Surrogate-model predictions for known or invented materials (not calculations)

## TaMnIrZn in F-43m
ML-DFT (r2SCAN) results
electron-phonon resistivity at 300 K: 61 μΩ-cm